Rough figures, taken from calculations and perturbed at random.

For Fe solute in Cu at 450 K, the approximate r2SCAN meta-GGA GB segregation free energy is -0.1 eV.
The entry for N solute in Cu at 500 K records the approximate r2SCAN meta-GGA GB segregation free energy as -0.5 eV.
With exchange and correlation described by approximate r2SCAN meta-GGA, the GB segregation free energy for Cl solute in W at 600 K is -2.48 eV.
The value we adopt for the approximate r2SCAN meta-GGA GB segregation free energy of H solute in Rh at 750 K is about -0.27 eV.
We report the approximate r2SCAN meta-GGA GB segregation free energy for Re solute in Au at 400 K as about 0.2 eV.
